non-crystalline GeSiAsS (atomic ratio Ge:Si:As:S = 14:10:38:38) / ML-r2SCAN+D3 (remark: a learned potential made the glass) / predicted band gap (tail states excluded) 1.73 eV
non-crystalline TaGe (atomic ratio Ta:Ge = 31:69) / ML-r2SCAN (remark: a learned potential made the glass) / mass density (ρ) 9.60 g/cm³
Cu₂MgSiTe₃S in #8, In on the Mg site / ML-r2SCAN+rVV10 with HSE06 band edges (remark: further charges may be stable) / transition level ε(+/0) measured from the VBM 1.05 eV
Ta in Im-3m, dilute Mn solute / ML-r2SCAN / solution energy E_sol (elemental solute reference) 0.27 eV